Machine-learning estimates, not calculations

When a defect pair of interstitial gallium and interstitial nitrogen in wurtzite gallium mononitride is calculated with ML-DFT-HSE06 (remark: shallow levels aren't counted), the (3+/2+) thermodynamic transition level above the valence band edge is 0.34 eV.
When a defect pair of tantalum incorporated on the hafnium sublattice and the sodium interstitial in ferroelectric orthorhombic hafnium(IV) oxide is calculated with surrogate DFT-HSE06 (remark: shallow levels aren't counted), the (+/0) thermodynamic transition level above the valence band edge is 4.87 eV.